HoPdTi (R-3, #148)
functional: ML-r2SCAN meta-GGA
remark: probably metallic, and in good metals electrons carry most of the heat
κph,min: 0.57 W/(m K)

film of Ni5Ge3 (001) on Bi2Te3 (0001)
functional: ML-r2SCAN+rVV10 with HSE06 band edges
remark: this method failed a lab check
p-type SBH: 0.8 eV

Fe2La3S6 (I4/mmm, #139)
functional: ML-r2SCAN meta-GGA
lowest-energy plasmon: 6 eV

As3Co2NTa8 (Cmcm, #63)
functional: ML-r2SCAN meta-GGA
lowest-energy plasmon: 22 eV